Surrogate-model predictions

[ML-predicted r2SCAN+rVV10] cubic SrMg(111)/hexagonal AgCoO2(0001) interface (remark: this method failed a lab check: work of separation): work of separation = 3.9 J/m²
[ML-predicted r2SCAN+rVV10] rhombohedral Bi3Se4(0001)/SiC(110) (F-43m) interface (remark: this method failed a lab check: work of separation): work of separation = 1.4 J/m²
[ML-predicted r2SCAN+rVV10] cubic HoTe(100)/cubic ZnGa2O4(100) interface (remark: this method failed a lab check: work of separation): work of separation = 2.3 J/m²
[ML-predicted r2SCAN+rVV10] cubic Li(110)/monoclinic SnNb2O6(001) interface (remark: this method failed a lab check: work of separation): work of separation = 2 J/m²
[ML-predicted r2SCAN+rVV10] Sr(001) on LiYF4(112) (remark: this method failed a lab check: a work of adhesion's change between two substrates): work of separation = 0.5 J/m²
[ML-predicted r2SCAN+rVV10] hexagonal Zr(0001)/hexagonal Os(10-11) interface: work of separation = 5.8 J/m²
[ML-predicted r2SCAN+rVV10] trigonal HfS2(0001)/orthorhombic CsS(011) interface: work of separation = 0.3 J/m²
[ML-predicted r2SCAN+rVV10] cubic NdHg(100)/cubic LaPt2(110) interface: work of separation = 2.9 J/m²
[ML-predicted r2SCAN+rVV10] monoclinic Ni3Sn4(001)/tetragonal AgLaOS(102) interface (remark: this method failed a lab check: work of separation): work of separation = 1.3 J/m²
[ML-predicted r2SCAN+rVV10] Be(0001) on OsO2(101) (rutile structure) (remark: this method has passed no lab check, and failed one on pairs that react): work of separation = 3.8 J/m²
[ML-predicted r2SCAN+rVV10] rhombohedral As(0001)/tetragonal CuMnAs(001) interface: work of separation = 1.4 J/m²
[ML-predicted r2SCAN+rVV10] cubic YH2(111)/trigonal CaMg2N2(0001) interface (remark: this method failed a lab check: work of separation): work of separation = 1.3 J/m²